Estimated by a model fitted to DFT

Crystal  Symmetry  Case  Method  Migration enthalpy [eV]
SiC  P63mc  vacancy-mediated Lu_C (V_C partner) with charge -2, 4H  ML-predicted r2SCAN  4.3